Lu4Ni7Sn4Ir [Fm-3m]; ML-r2SCAN meta-GGA; magnetic energy difference ΔE = E_other − E_FM (lowest-energy other order): 2 meV per magnetic atom
Rb₂In₅Sb₉W₄O₃₄ [P6₃mc, no. 186], at 300 K; ML-r2SCAN meta-GGA; median heat-carrier lifetime: 12 ps